Estimated by a model fitted to DFT

{"compound": "SiC", "space_group": "P6₃mc", "system": "vanadium interstitial migration, 4H, q=+1", "method": "estimated r²SCAN", "migration barrier [eV]": 2.95}